Approximate values from a learned model (not calculations):

formula, functional, valence offset (film less substrate) [eV]
"monoclinic HfZrO4 (001) [ferroelectric hafnia (100)]/WSe2 (0001) heterojunction, lattice match 2", ML-r²SCAN+rVV10 with HSE06 band edges, -3.45
P-4m2 HgCdTe2(001) [zincblende (100)] on Pm-3m CsHgF3(110), ML-r²SCAN+rVV10 with HSE06 band edges, 1.81
LuNbO4 (110)/K2HgO2 (001) heterojunction, ML-r²SCAN+rVV10 with HSE06 band edges, -0.04
BiOI (001)/HfSe2 (0001) heterojunction, ML-r²SCAN+rVV10 with HSE06 band edges, -1.14
"ZnF2 (100)/CaF2 (111) heterojunction, lattice match 2", ML-r²SCAN+rVV10 with HSE06 band edges, 0.55
"CuRhO2 (01-12)/GaAs (111)A heterojunction, lattice match 2", ML-r²SCAN+rVV10 with HSE06 band edges, -0.88
SiO2 (100) (P41212)/Bi2GeO5 (100) heterojunction, ML-r²SCAN+rVV10 with HSE06 band edges, -1.19
CaCN2 (01-12)/cubic GeTe (110) heterojunction, ML-r²SCAN+rVV10 with HSE06 band edges, -1.95
F-43m AgI(110) on I-42m Cu2CdGeTe4(001), ML-r²SCAN+rVV10 with HSE06 band edges, -0.87
Ge2ON2 (110)/InP (110) heterojunction, ML-r²SCAN+rVV10 with HSE06 band edges, -1.83
SrZn2P2 (0001)/BeO (11-20) heterojunction, ML-r²SCAN+rVV10 with HSE06 band edges, 4.26
F-43m AlAs(110) on R-3 MnTiO3(01-12), ML-r²SCAN+rVV10 with HSE06 band edges, 1.60
CaSb2O6 (11-20)/BeO (0001)A heterojunction, ML-r²SCAN+rVV10 with HSE06 band edges, -0.02
NaF (100)/cubic HfS2 (110) heterojunction, ML-r²SCAN+rVV10 with HSE06 band edges, -3.87
MoSe2 (0001)/TiO2 (101) (I41/amd) heterojunction, ML-r²SCAN+rVV10 with HSE06 band edges, 2.94
CdCl2 (0001)/MgO (100) heterojunction, ML-r²SCAN+rVV10 with HSE06 band edges, -2.60
MgRh2O4 (110)/CuBSe2 (101) heterojunction, ML-r²SCAN+rVV10 with HSE06 band edges, -0.99
MgGeP2 (110)/4H SiC (0001)A heterojunction, ML-r²SCAN+rVV10 with HSE06 band edges, 0.76
RbYS2 (0001)/BaF2 (111) heterojunction, ML-r²SCAN+rVV10 with HSE06 band edges, 6.08
Pnna BiNbO4(010) on P-4m2 InGaSb2(100) [zincblende (110)], ML-r²SCAN+rVV10 with HSE06 band edges, -2.76
F-43m BP(110) on Pm-3m CsCl(110), ML-r²SCAN+rVV10 with HSE06 band edges, 0.96
TiO2 (100) (P42/mnm)/Li2AgSb (100) heterojunction, ML-r²SCAN+rVV10 with HSE06 band edges, -3.55
ScAl3N4 (010) [wurtzite (11-20)]/InP (110) heterojunction, ML-r²SCAN+rVV10 with HSE06 band edges, -1.51
Th2N2Te (102)/NiO (100) heterojunction, ML-r²SCAN+rVV10 with HSE06 band edges, 1.71